Surrogate-model predictions

Compound, System, Theory, Binding energy for E_F pinned at the conduction band's bottom [eV]
rutile SnO2, nearest-neighbor pair of Y in place of one Sn atom and a Cl atom occupying an O site, ML-predicted HSE06, 0.74